Approximate values from a learned model for real and hypothetical materials:

With ML-r2SCAN+rVV10 with HSE06 band edges, we obtain for a Se_i center in cubic As4Se8Si (F-43m, #216) (under the most favorable growth conditions for the defect) (remark: further charges may be stable) a formation energy with Fermi level at valence band top (charge +2) of 0.9 eV. Calculations on a C_O center in monoclinic Mg5O6Zn (C2/m, #12) (under the most favorable growth conditions for the defect) with ML-r2SCAN with HSE06 band edges (remark: further charges may be stable) yield a formation energy with Fermi level at valence band top (charge +2) of 2.1 eV. With ML-r2SCAN+rVV10 with HSE06 band edges, we obtain for As on In's site in InAl3As4 (P-43m) (in the growth that favours it most) (remark: further charges may be stable) a formation energy with Fermi level at valence band top (charge +2) of -0.2 eV. With ML-r2SCAN with HSE06 band edges, we obtain for substitutional neodymium on the germanium site in rhombohedral Co4 Ge3 Sn3 Te6 (R-3, rhombohedral) (at the chemical potential limit most favorable to the defect) (remark: further charges may be stable) a formation energy with Fermi level at valence band top (charge +2) of 2.2 eV. With ML-r2SCAN with HSE06 band edges, we obtain for a V_Th center in triclinic O16Th7Zr (P-1, #2) (under the most favorable growth conditions for the defect) (remark: further charges may be stable) a formation energy with Fermi level at valence band top (charge +2) of 4.1 eV. Calculations on Si vacancy in Ca2SiO4 (I4/mmm) (in the growth that favours it most) with ML-r2SCAN with HSE06 band edges (remark: further charges may be stable) yield a formation energy with Fermi level at valence band top (charge +2) of 3.9 eV. Calculations on an Al_i center in tetragonal AlLiS2 (I-42d, #122) (under the most favorable growth conditions for the defect) with ML-r2SCAN with HSE06 band edges (remark: further charges may be stable) yield a formation energy with Fermi level at valence band top (charge +2) of -1.9 eV. Calculations on a V_Au center in orthorhombic AgAuBa4O6 (Cmcm, #63) (under the most favorable growth conditions for the defect) with ML-r2SCAN with HSE06 band edges (remark: further charges may be stable) yield a formation energy with Fermi level at valence band top (charge +2) of 1.9 eV. With ML-r2SCAN with HSE06 band edges, we obtain for Sc vacancy in YMgScO4 (Pnma) (in the growth that favours it most) (remark: further charges may be stable) a formation energy with Fermi level at valence band top (charge +2) of 3.7 eV. Calculations on a C_i center in trigonal CF2In2 (P-3m1, #164) (under the most favorable growth conditions for the defect) with ML-r2SCAN+rVV10 with HSE06 band edges (remark: further charges may be stable) yield a formation energy with Fermi level at valence band top (charge +2) of 1.3 eV. With ML-r2SCAN with HSE06 band edges, we obtain for S on O's site in LaGaO3 (Pnma) (in the growth that favours it most) (remark: further charges may be stable) a formation energy with Fermi level at valence band top (charge +2) of 0.2 eV. With ML-r2SCAN with HSE06 band edges, we obtain for a V_In center in tetragonal AgInS2 (I-42d, #122) (under the most favorable growth conditions for the defect) (remark: further charges may be stable) a formation energy with Fermi level at valence band top (charge +2) of 2.0 eV. With ML-r2SCAN with HSE06 band edges, we obtain for O vacancy in PbAlTaO5 (C2/c) (in the growth that favours it most) (remark: further charges may be stable) a formation energy with Fermi level at valence band top (charge +2) of -3.0 eV. With ML-r2SCAN with HSE06 band edges, we obtain for a V_Ge center in tetragonal Cd2GeP4Sn (I-4, #82) (under the most favorable growth conditions for the defect) (remark: further charges may be stable) a formation energy with Fermi level at valence band top (charge +2) of 1.0 eV. With ML-r2SCAN with HSE06 band edges, we obtain for a V_Be center in triclinic BeBi2O9Ta2 (P-1, #2) (under the most favorable growth conditions for the defect) (remark: further charges may be stable) a formation energy with Fermi level at valence band top (charge +2) of 1.3 eV. Calculations on Pr on In's site in In2Se2S (I41md) (in the growth that favours it most) with ML-r2SCAN+rVV10 with HSE06 band edges (remark: further charges may be stable) yield a formation energy with Fermi level at valence band top (charge +2) of 1.4 eV. With ML-r2SCAN with HSE06 band edges, we obtain for a S_Ca center in trigonal Ca2CdS3 (P-3m1, #164) (under the most favorable growth conditions for the defect) (remark: further charges may be stable) a formation energy with Fermi level at valence band top (charge +2) of 0.6 eV. Calculations on O vacancy in C7H9N3O4 (P-1) (in the growth that favours it most) with ML-r2SCAN with HSE06 band edges (remark: further charges may be stable) yield a formation energy with Fermi level at valence band top (charge +2) of 0.4 eV. Calculations on interstitial Se in Sr4Ca2Zn2HgSe9 (Pnma) (in the growth that favours it most) with ML-r2SCAN with HSE06 band edges (remark: further charges may be stable) yield a formation energy with Fermi level at valence band top (charge +2) of 0.5 eV. With ML-r2SCAN with HSE06 band edges, we obtain for Eu on Zn's site in ZnTaO3F (P-1) (in the growth that favours it most) (remark: further charges may be stable) a formation energy with Fermi level at valence band top (charge +2) of -2.7 eV. Calculations on Zr vacancy in Sr2Zr4O9F2 (C2/m) (in the growth that favours it most) with ML-r2SCAN with HSE06 band edges (remark: further charges may be stable) yield a formation energy with Fermi level at valence band top (charge +2) of 4.0 eV. Calculations on interstitial As in ZnSiAs2 (I-42d) (in the growth that favours it most) with ML-r2SCAN with HSE06 band edges (remark: further charges may be stable) yield a formation energy with Fermi level at valence band top (charge +2) of 2.9 eV. With ML-r2SCAN with HSE06 band edges, we obtain for a Se_i center in tetragonal CdNiSe2 (I-42d, #122) (under the most favorable growth conditions for the defect) (remark: further charges may be stable) a formation energy with Fermi level at valence band top (charge +2) of 1.2 eV. With ML-r2SCAN with HSE06 band edges, we obtain for Sc vacancy in Sc2Sn2O7 (Fd-3m) (in the growth that favours it most) (remark: further charges may be stable) a formation energy with Fermi level at valence band top (charge +2) of 3.8 eV. Calculations on an O_i center in rhombohedral Li8O6Pb (R-3, #148) (under the most favorable growth conditions for the defect) with ML-r2SCAN with HSE06 band edges (remark: further charges may be stable) yield a formation energy with Fermi level at valence band top (charge +2) of 1.0 eV. With ML-r2SCAN+rVV10 with HSE06 band edges, we obtain for a Nd_Cd center in orthorhombic CdCs2Nd2Te6Zn (Pnma, #62) (under the most favorable growth conditions for the defect) (remark: further charges may be stable) a formation energy with Fermi level at valence band top (charge +2) of 0.4 eV. With ML-r2SCAN with HSE06 band edges, we obtain for a V_Li center in monoclinic AlB2LiO5 (C2/c, #15) (under the most favorable growth conditions for the defect) (remark: further charges may be stable) a formation energy with Fermi level at valence band top (charge +2) of 2.0 eV. With ML-r2SCAN with HSE06 band edges, we obtain for a Ge_i center in tetragonal ordered Sn0.5Ge0.5As (I-42d, #122) (under the most favorable growth conditions for the defect) (remark: further charges may be stable) a formation energy with Fermi level at valence band top (charge +2) of 2.0 eV. Calculations on a Mg_Dy center in orthorhombic Dy2S4Zn (Pnma, #62) (under the most favorable growth conditions for the defect) with ML-r2SCAN with HSE06 band edges (remark: further charges may be stable) yield a formation energy with Fermi level at valence band top (charge +2) of 0.8 eV. With ML-r2SCAN with HSE06 band edges, we obtain for a Pr dopant on an Ag site in tetragonal Ag2CaSnS4 (I-4) (at the chemical potential limit most favorable to the defect) (remark: further charges may be stable) a formation energy with Fermi level at valence band top (charge +2) of -0.1 eV. With ML-r2SCAN+rVV10 with HSE06 band edges, we obtain for a V_Ho center in orthorhombic HoS3Sc (Pnma, #62) (under the most favorable growth conditions for the defect) (remark: further charges may be stable) a formation energy with Fermi level at valence band top (charge +2) of 1.5 eV. Calculations on a Rh_Ge center in trigonal ordered Ge0.25Si0.75O2 (P3_221, #154) (under the most favorable growth conditions for the defect) with ML-r2SCAN with HSE06 band edges (remark: further charges may be stable) yield a formation energy with Fermi level at valence band top (charge +2) of -0.5 eV.